| compound | space group | method | Fröhlich electron-phonon coupling parameter for holes |
|---|---|---|---|
| Sn3Mg6Se2S4O6 | C2 | ML-r2SCAN | 3.0 |
| TiRb6O8 | Imma | ML-r2SCAN | 14 |
| Al2Mg2SrP4 | Cm | ML-r2SCAN | 1.0 |
| YScN2 | Pmc21 | ML-r2SCAN | 1.3 |
| Ba3Co(CN)3 | P63/m | ML-r2SCAN | 3.1 |
| MgSnMn2O6 | Cmmm | ML-r2SCAN | 2.4 |
| CsHoTe2 | R-3m | ML-r2SCAN+rVV10 and r2SCAN | 1.6 |
| Zn2SrO3 | Immm | ML-r2SCAN | 4 |
| Tb2SiO7Pb | P-1 | ML-r2SCAN | 6 |
| KLiTiO3 | C2/c | ML-r2SCAN | 6 |
| PrSi2F11 | Ibam | ML-r2SCAN | 17 |
| NaSi3BO8 | Fmm2 | ML-r2SCAN | 9 |
| Sr16Al9Tl3O32 | Cm | ML-r2SCAN | 8 |
| Sc2Li3K3Se3S5 | P-1 | ML-r2SCAN+rVV10 and r2SCAN | 2.7 |
| ZrAuBi | F-43m | ML-r2SCAN | 0.12 |
| HoOI | P4/nmm | ML-r2SCAN+rVV10 and r2SCAN | 3.1 |
| NiSiS3O12 | R3c | ML-r2SCAN | 9 |
| MgCaSrSbP | Cmc21 | ML-r2SCAN+rVV10 and r2SCAN | 1.0 |
| CaPdB2O6 | Cm | ML-r2SCAN | 2.6 |
| Sr2NbN3 | C2/c | ML-r2SCAN | 3.0 |
| BiAgSrS3 | P21/m | ML-r2SCAN+rVV10 and r2SCAN | 4 |
| Zn6C2SeN4O3 | P4/nmm | ML-r2SCAN+rVV10 and r2SCAN | 3 |
| TaAg3Se3S | R3m | ML-r2SCAN+rVV10 and r2SCAN | 0.24 |
| NiSi3P4 | I-42m | ML-r2SCAN | 0.10 |